# Estimates from a network trained on simulations for possibly hypothetical materials

With ML-r2SCAN, we obtain for BaCu2Ga3 in Cmcm a min. plasma freq. of 2.35 eV.
With ML-r2SCAN, we obtain for BAsPW5 in I4/mcm, tetragonal a min. plasma freq. of 3.74 eV.
Calculations on LaHf7Ta7Cu13Rh7 in P4mm with ML-r2SCAN yield a min. plasma freq. of 1.29 eV.
Calculations on VNb14Au in P4/mmm, tetragonal with ML-r2SCAN yield a min. plasma freq. of 5.06 eV.
Calculations on Y5Ga2Si2 in Cmce with ML-r2SCAN yield a min. plasma freq. of 1.67 eV.
Calculations on Sr2LaAg3Bi4 in P-4m2, tetragonal with ML-r²SCAN+rVV10 yield a min. plasma freq. of 0.61 eV.
With ML-r2SCAN, we obtain for Sc4LaNi2Se in R-3 a min. plasma freq. of 1.46 eV.
With ML-r2SCAN, we obtain for HfPdZn2 in Cmcm a min. plasma freq. of 3.87 eV.
Calculations on Nb2Ni3Pd3 in Pmmm, orthorhombic with ML-r2SCAN yield a min. plasma freq. of 2.80 eV.
With ML-r2SCAN, we obtain for HfScAs2 in P-6m2 a min. plasma freq. of 2.50 eV.
Calculations on PtCu2Au5 in P4/mmm with ML-r2SCAN yield a min. plasma freq. of 6.45 eV.
Calculations on CuGa4Mn in I4/mcm, tetragonal with ML-r2SCAN yield a min. plasma freq. of 3.89 eV.